{"formula": "film of Na(110) on Rb3AuO(110)", "xc": "ML-r²SCAN+rVV10", "remark": "this method failed a lab check", "work of separation [J m⁻²]": 0.43}